an ML model of a calculation of effective masses (r2SCAN on HSE06's structure, without spin-orbit coupling) gives monoclinic C₇H₄BrN₃O₂ in No. 14 an average effective mass of holes of 5.2 m_e.
ML-DFT-r2SCAN gives RbBrO3 in R3m a valence-band hole effective mass of 1.92 m_e.
ML-DFT-r2SCAN predicts that tetragonal Cu₂TlKO₄ in No. 123 has a valence-band hole effective mass of 1.02 m_e.
ML-DFT-r2SCAN gives monoclinic In₅Na₅C₆N₄ in No. 14 a valence-band hole effective mass of 0.59 m_e.